Machine-learning estimates, not calculations

formula	method	remark	work of separation [J/m²]
Ag(100) on a KDyS₂(0001) substrate	surrogate r2SCAN+rVV10	this method failed a lab check: work of separation	0.3